Pd(100) contact to ML α-In2Se3 (tetrahedral In down) / ML-r2SCAN+rVV10 / Wad (unrelaxed) 1.85 J/m2
monolayer PtSe2 on Sc(10-10) / ML-r2SCAN+rVV10 / Wad (unrelaxed) 5.25 J/m2
Os(10-10) contact to ML Sb2Te3 / ML-r2SCAN+rVV10 / Wad (unrelaxed) 3.36 J/m2
TaN(100) contact to ML α-In2Se3 (tetrahedral In down) / ML-r2SCAN+rVV10 / Wad (unrelaxed) 2.85 J/m2
monolayer SnO on Mg(10-10) / ML-r2SCAN+rVV10 / Wad (unrelaxed) 0.37 J/m2
NiAl(110) contact to ML GeS / ML-r2SCAN+rVV10 / Wad (unrelaxed) 1.31 J/m2
TiC(100) contact to ML WSSe (Se side down) / ML-r2SCAN+rVV10 / Wad (unrelaxed) 0.42 J/m2
Ti(0001) contact to ML PtTe2 / ML-r2SCAN+rVV10 / Wad (unrelaxed) 2.27 J/m2
Sb(01-12) contact to ML phosphorene / ML-r2SCAN+rVV10 / Wad (unrelaxed) 0.40 J/m2
TaN(100) contact to ML GaTe / ML-r2SCAN+rVV10 / Wad (unrelaxed) 1.34 J/m2
Bi(01-12) contact to ML MoTe2 / ML-r2SCAN+rVV10 / Wad (unrelaxed) 0.36 J/m2
Pd(110) contact to ML GeSe / ML-r2SCAN+rVV10 / Wad (unrelaxed) 3.49 J/m2
CoSi2(110) contact to ML Bi2Se3 / ML-r2SCAN+rVV10 / Wad (unrelaxed) 1.50 J/m2
monolayer SnS2 on Ru(0001) / ML-r2SCAN+rVV10 / Wad (unrelaxed) 6.29 J/m2
Al(110) contact to ML HfSe2 / ML-r2SCAN+rVV10 / Wad (unrelaxed) 0.64 J/m2
monolayer TiS3 on Pd(110) / ML-r2SCAN+rVV10 / Wad (unrelaxed) 1.84 J/m2
Sb(01-12) contact to ML ZrSe2 / ML-r2SCAN+rVV10 / Wad (unrelaxed) 0.36 J/m2
RhTe2 contact to ML WSSe (S side down) / ML-r2SCAN+rVV10 / Wad (unrelaxed) 0.31 J/m2
TaS2 contact to ML BiOBr / ML-r2SCAN+rVV10 / Wad (unrelaxed) 0.23 J/m2
monolayer PtTe2 on Sc(10-10) / ML-r2SCAN+rVV10 / Wad (unrelaxed) 3.46 J/m2
NiSi2(111) contact to ML GeS / ML-r2SCAN+rVV10 / Wad (unrelaxed) 1.08 J/m2
Sb(01-12) contact to ML GaTe / ML-r2SCAN+rVV10 / Wad (unrelaxed) 0.29 J/m2
IrO2(110) contact to ML BiOBr / ML-r2SCAN+rVV10 / Wad (unrelaxed) 0.74 J/m2
NbN(100) contact to ML arsenene / ML-r2SCAN+rVV10 / Wad (unrelaxed) 1.36 J/m2